Values estimated by a neural network for real and hypothetical materials (not simulated directly).

Formula  Symmetry  Case  Theory  Remark  (0/-1) thermodynamic transition level above the valence band edge [eV]
P2 Sr1  P2_1/c, #14  substitutional Ge impurity at the P site  ML-DD-RSH-CAM  further charges may be stable  0.76
H17 Mn4 O23 P9  P1, #1  substitutional K impurity at the Mn site  ML-DD-RSH-CAM  further charges may be stable  3.41
Ag3 As2 Au1 O4 S1  Pmn2_1, #31  Ag-site vacancy  ML-r²SCAN+rVV10 with HSE06 band edges  further charges may be stable  0.18
chalcopyrite lithium aluminum telluride  -  substitutional Pr impurity at the Li site  ML-r²SCAN+rVV10 with HSE06 band edges  further charges may be stable; 4f levels left out  2.84
K2SrO2  Pbcn  K on Sr's site  ML-DD-RSH-CAM  further charges may be stable  2.42
C2 F3 O6 Sr2 Y1  Pbcn, #60  F-site vacancy  ML-r²SCAN with HSE06 band edges  further charges may be stable  6.19
Ca2Nb2O7 (calcium pyroniobate)  C2/m, #12  substitutional Ti impurity at the Nb site  ML-hybrid DFT (HSE06)  further charges may be stable  1.34
Be2 Mg1 O15 Zn12  Pm, #6  interstitial O  ML-r²SCAN with HSE06 band edges  further charges may be stable  2.33
Mg2 P4 Si1 Sn1  I-4, #82  substitutional Pr impurity at the Mg site  ML-hybrid DFT (HSE06)  further charges may be stable; 4f levels left out  2.23
Ba3SiO5 (tribarium silicate)  I4/mcm, #140  substitutional C impurity at the O site  ML-hybrid DFT (HSE06)  further charges may be stable  2.33
As7TaSe6  Pc  Y on Ta's site  ML-r²SCAN with HSE06 band edges  further charges may be stable  0.63
cordierite (Mg2Al4Si5O18)  -  substitutional Zn impurity at the Mg site  ML-r²SCAN with HSE06 band edges  further charges may be stable  6.53
Ca2 Ge1 N4 Si1  I-4, #82  substitutional Li impurity at the Ca site  ML-DD-RSH-CAM  further charges may be stable  0.96
Ba1 Ge4 Ni3 O12  P222_1, #17  O-site vacancy  ML-r²SCAN with HSE06 band edges  further charges may be stable  3.97
Cd4 Mg1 S5  I-4m2, #119  substitutional N impurity at the S site  ML-r²SCAN+rVV10 with HSE06 band edges  further charges may be stable  0.75
GeS2 (germanium disulfide)  I-42d, #122  substitutional N impurity at the S site  ML-hybrid DFT (HSE06)  further charges may be stable  1.17